Surrogate-model predictions for possibly hypothetical materials (not calculations).

We ran ML-r2SCAN+rVV10 on triclinic Rb3SbSeTe3(-211) (space group P-1, no. 2) and found that its E_vac − E_VBM is 4.56 eV.
We ran ML-r2SCAN on monoclinic Hf2O6RbY(100) (space group C2/m, no. 12) and found that its E_vac − E_VBM is 3.98 eV.